Estimated by a model fitted to DFT

Q: What does surrogate HSE06 give for B on Mg's site next to interstitial Fe in MgO in Fm-3m?
A: The pairing energy (positive means attraction) for (B_Mg-Feᵢ)[-1] formed from B_Mg[-1] + Feᵢ[0] is 2.48 eV.

Task: estimate the surrogate HSE06 result for Ba on Zr's site next to Cd on Zr's site in monoclinic ZrO2 in P21/c (remark: shallow levels aren't counted).
Answer: donor level (+1/0) above Ev 0.61 eV

Task: estimate the ML-HSE06 result for the W_Ga-Ga_N associate in hexagonal gallium mononitride.
Answer: pairing energy (positive means attraction) for (Ga_N-W_Ga)[+2] formed from Ga_N[0] + W_Ga[+2] 1.93 eV

Task: estimate the ML-predicted r²SCAN result for interstitial aluminum (Alᵢ) diffusion in tetragonal ZrSiO₄ (zirconium(IV) silicate) in I4₁/amd (zircon-type, singly positive).
Answer: migration barrier 1.3 eV